Machine-learning estimates, not calculations

Task: estimate the ML-r2SCAN+rVV10 result for ZrGe(110) [Pnma] on top of Ba3SnO(110) [Pm-3m].
Answer: work of separation 1.4 J/m²

Task: estimate the ML-r2SCAN+rVV10 result for I4/mcm Nb5Ge3(110) on P2/c ScNbO4(110) (remark: this method failed a lab check: work of separation).
Answer: work of separation 2 J/m²

Task: estimate the ML-r2SCAN+rVV10 result for Pnnm InS(101) on P63/mmc K3Bi(10-10).
Answer: work of separation 0.8 J/m²

Q: What does ML-r2SCAN+rVV10 give for Fm-3m Ag(110) on Fm-3m Co2MnGa(110)?
A: The work of separation is 2.6 J/m².

Task: estimate the ML-r2SCAN+rVV10 result for Pm-3m TiTc(110) on Cmce CoGe2(201).
Answer: work of separation 4.1 J/m²

Task: estimate the ML-r2SCAN+rVV10 result for R32 Ga7Te10(01-12) on Ia-3 Dy2O3(110).
Answer: work of separation 0.7 J/m²

Q: What does ML-r2SCAN+rVV10 give for Hf3Ge2(111) [P4/mbm] on top of ZnGeP2(110) [I-42d] (remark: this method failed a lab check: work of separation)?
A: The work of separation is 2.8 J/m².

Q: What does ML-r2SCAN+rVV10 give for the Co(0001)/VB(101) interface (remark: this method has passed no lab check, and failed one on pairs that react)?
A: The work of separation is 4.3 J/m².

Task: estimate the ML-r2SCAN+rVV10 result for ScNi2(100) [Fd-3m] on top of K2SnCl6(110) [Fm-3m] (remark: this method failed a lab check: work of separation).
Answer: work of separation 1.6 J/m²

Task: estimate the ML-r2SCAN+rVV10 result for NdPt2(100) [Fd-3m] on top of TiO2(112) [I4_1/amd] (remark: this method failed a lab check: work of separation).
Answer: work of separation 2.2 J/m²

Q: What does ML-r2SCAN+rVV10 give for SiS2(110) [Ibam] on top of NaN3(01-12) [R-3m]?
A: The work of separation is 0.2 J/m².

Q: What does ML-r2SCAN+rVV10 give for Pd2B(110) [Pnnm] on top of V3Sb(111) [Pm-3n]?
A: The work of separation is 3.4 J/m².

Q: What does ML-r2SCAN+rVV10 give for C(110) [Fd-3m] on top of Ba2BiSbO6(10-14) [R-3]?
A: The work of separation is 2 J/m².

Q: What does ML-r2SCAN+rVV10 give for Ga2Te5(100) [I4/m] on top of AgBr(111) [Fm-3m]?
A: The work of separation is 0.5 J/m².

Q: What does ML-r2SCAN+rVV10 give for Ti2AlC(0001) [P6_3/mmc] on top of TmOI(001) [P4/nmm] (remark: this method failed a lab check: work of separation)?
A: The work of separation is 1.1 J/m².

Q: What does ML-r2SCAN+rVV10 give for Co(0001) on TiAl-ended Ti3AlN(111) (antiperovskite structure) (remark: this method has passed no lab check, and failed one on pairs that react)?
A: The work of separation is 4.8 J/m².